* K2C3O3N3H (Cmcm): ML-r2SCAN shifted to the HSE06 gap predicted absorption onset energy minus bandgap 0.101 eV
* O12H8As4S (C2/c): ML-r2SCAN+rVV10 shifted to the HSE06 gap predicted absorption onset energy minus bandgap 0.109 eV
* BaAu2SiSe4 (I222): ML-r2SCAN shifted to the HSE06 gap predicted absorption onset energy minus bandgap 1.087 eV
* Zr5H5CuN3O6 (C2/m): ML-r2SCAN+rVV10 shifted to the HSE06 gap predicted absorption onset energy minus bandgap 0.241 eV
* ordered In0.5Ga1.5O3 (Cm): ML-r2SCAN shifted to the HSE06 gap predicted absorption onset energy minus bandgap 0.390 eV
* C2H14F2Fe2N2O10Se2 (P-1): ML-r2SCAN+U+rVV10 shifted to the HSE06 gap predicted absorption onset energy minus bandgap 0.059 eV
* Bi3Mo2SbO12 (P1): ML-r2SCAN shifted to the HSE06 gap predicted absorption onset energy minus bandgap 0.240 eV
* Ag2Al2SSe3 (C2): ML-r2SCAN+rVV10 shifted to the HSE06 gap predicted absorption onset energy minus bandgap 0.179 eV